Estimated by a model fitted to DFT

{"formula": "alpha-Al2O3", "case": "Ta_Al–Cd_Al complex", "xc": "estimated HSE06 hybrid DFT", "binding energy (positive if they attract) (Fermi level at the valence band's top) [eV]": -0.26}
{"formula": "cubic O3Sc2", "sg": "Ia-3, No. 206", "case": "Cu_Sc–Cu_Sc complex", "xc": "estimated HSE06 hybrid DFT", "binding energy (positive if they attract) (Cu_Sc(0) + Cu_Sc(0) → Cu_Sc–Cu_Sc(0)) [eV]": 1.23}
{"formula": "rutile GeO2", "sg": "P42/mnm", "case": "Mg on Ge's site next to Sb on Ge's site", "xc": "ML-predicted HSE06 hybrid DFT", "binding energy (positive if they attract) (Mg_Ge(-2) + Sb_Ge(+1) → Mg_Ge–Sb_Ge(-1)) [eV]": 0.93}
{"formula": "monoclinic HfO2", "case": "O_i–P_O complex", "xc": "estimated HSE06 hybrid DFT", "binding energy (positive if they attract) (Fermi level at mid-gap) [eV]": 2.78}
{"formula": "4H-SiC", "sg": "P63mc", "case": "Ca on C's site next to Ti on Si's site", "xc": "ML-estimated HSE06 hybrid DFT", "binding energy (positive if they attract) (Ca_C(-1) + Ti_Si(0) → Ca_C–Ti_Si(-1)) [eV]": 1.09}
{"formula": "monoclinic O2Zr", "sg": "P21/c, No. 14", "case": "Mn_i–V_O complex", "xc": "surrogate HSE06 hybrid DFT", "binding energy (positive if they attract) (between neutral defects) [eV]": 1.05}
{"formula": "β-Ga2O3", "sg": "C2/m, No. 12", "case": "O_i–Zn_Ga complex", "xc": "ML-HSE06 hybrid DFT", "binding energy (positive if they attract) (Zn_Ga(+1) + O_i(+1) → Zn_Ga–O_i(+2)) [eV]": 0.43}
{"formula": "GaInO4Zn", "sg": "P2/m, No. 10", "case": "Na_i–V_Zn complex, ordered alloy phase", "xc": "ML-estimated HSE06 hybrid DFT", "binding energy (positive if they attract) (between neutral defects) [eV]": 3.33}